Machine-learning estimates, not calculations

Cmcm CaTi2O4(021) grown on Pm-3m CoGa(110) by estimated r2SCAN+rVV10 => work of separation (WoS) 2.76 J/m²
P6_3/mmc Zr(0001) grown on P6/mmm LaCu2(10-11) by estimated r2SCAN+rVV10 => work of separation (WoS) 2.71 J/m²
Be(0001) on Ti-ended Ti3AlC2(0001) (312 MAX structure) by estimated r2SCAN+rVV10 (remark: this method has passed no lab check, and failed one on pairs that react) => interfacial cleavage energy 4.28 J/m²
R-3 CaPdF6(01-12) grown on Pnma BaBr2(001) by estimated r2SCAN+rVV10 => work of separation (WoS) 0.42 J/m²
I4/mmm Ba2ZnN2(001) on Pnma SrCaGe(001) by estimated r2SCAN+rVV10 => work of separation (WoS) 0.97 J/m²
Bi(0001) on N-ended Ti3AlN(111) (antiperovskite structure) by estimated r2SCAN+rVV10 (remark: this method has passed no lab check, and failed one on pairs that react) => interfacial cleavage energy 0.7 J/m²
P4/mmm MnPt(101) on F-43m ScAuSn(100) by estimated r2SCAN+rVV10 (remark: this method failed a lab check: work of separation) => work of separation (WoS) 2.17 J/m²
Pm-3m TmAu(111) grown on P4/mmm Ba2Nb5O9(001) by estimated r2SCAN+rVV10 => work of separation (WoS) 2.28 J/m²
Fd-3m YNi2(111) grown on P4/mmm TaRu(110) by estimated r2SCAN+rVV10 => work of separation (WoS) 3.81 J/m²
P6_3/mmc WSe2(0001) grown on P-3c1 Mg4Ta2O9(0001) by estimated r2SCAN+rVV10 => work of separation (WoS) 0.41 J/m²
Fm-3m LaSb(100) grown on P6_3/mmc Ti2AlC(0001) by estimated r2SCAN+rVV10 => work of separation (WoS) 2.38 J/m²
Cmcm SrSn(111) on I4/mmm WSi2(110) by estimated r2SCAN+rVV10 => work of separation (WoS) 1.81 J/m²
Pm-3m ZrRu(100) grown on Pm-3m K3OI(100) by estimated r2SCAN+rVV10 (remark: this method failed a lab check: work of separation) => work of separation (WoS) 1.93 J/m²
Pm-3m TmTl(111) on Pmc21 AlInN2(100) [wurtzite (11-20)] by estimated r2SCAN+rVV10 (remark: this method failed a lab check: work of separation) => work of separation (WoS) 2.46 J/m²
Fm-3m Pt(100) grown on I-42m Cu2ZnGeSe4(101) by estimated r2SCAN+rVV10 (remark: this method failed a lab check: work of separation) => work of separation (WoS) 2.52 J/m²
P-6m2 MoP(10-10) grown on R-3m PdCoO2(0001) by estimated r2SCAN+rVV10 => work of separation (WoS) 4.82 J/m²
I4/mmm TiAl3(101) grown on Imma BaAg2(011) by estimated r2SCAN+rVV10 => work of separation (WoS) 1.83 J/m²
F-43m AgI(100) grown on P2_1/c HfO2(11-1) by estimated r2SCAN+rVV10 => work of separation (WoS) 0.38 J/m²
P63/mmc Na3P(10-10) on R-3m Bi2Te2S(0001) by estimated r2SCAN+rVV10 => work of separation (WoS) 0.41 J/m²
P6_3/mmc Ti2AlC(0001) grown on P2_13 RuSi(110) by estimated r2SCAN+rVV10 (remark: this method failed a lab check: work of separation) => work of separation (WoS) 4.52 J/m²
P6_3/mmc Cd(10-10) grown on P6_3mc InN(11-20) by estimated r2SCAN+rVV10 (remark: this method failed a lab check: work of separation) => work of separation (WoS) 1.57 J/m²
R-3m Y2C(10-14) grown on Fd-3m ZrW2(110) by estimated r2SCAN+rVV10 => work of separation (WoS) 3.13 J/m²
Fm-3m ScB12(100) grown on P6/mmm NbAu2(10-11) by estimated r2SCAN+rVV10 => work of separation (WoS) 3.04 J/m²
Pm-3m VIr3(100) on Fm-3m ZrB12(111) by estimated r2SCAN+rVV10 => work of separation (WoS) 6.22 J/m²
P6/mmm AlB2(0001) grown on Pnma CaTiO3(010) by estimated r2SCAN+rVV10 (remark: this method failed a lab check: work of separation) => work of separation (WoS) 1.42 J/m²
Fdd2 PdF4(100) grown on Fm-3m PbF2(111) by estimated r2SCAN+rVV10 => work of separation (WoS) 1.44 J/m²
F-43m NbRuSb(100) grown on Fm-3m KF(100) by estimated r2SCAN+rVV10 => work of separation (WoS) 0.49 J/m²
Os(0001) deposited on Ti-terminated Ti2AlN(0001) (211 MAX structure) by estimated r2SCAN+rVV10 (remark: this method has passed no lab check, and failed one on pairs that react) => interfacial cleavage energy 5.99 J/m²
R32 Ni3S2(10-11) grown on P4_2/mnm IrO2(110) by estimated r2SCAN+rVV10 => work of separation (WoS) 1.55 J/m²
Fm-3m YPo(100) on Fm-3m Au(111) by estimated r2SCAN+rVV10 => work of separation (WoS) 1.99 J/m²
Pm-3m YPd3(111) grown on P6_3/mmc Cr2AlC(0001) by estimated r2SCAN+rVV10 => work of separation (WoS) 4.2 J/m²
Im-3m W(110) grown on Pnma BaCu2Se2(001) by estimated r2SCAN+rVV10 (remark: this method failed a lab check: work of separation) => work of separation (WoS) 2.91 J/m²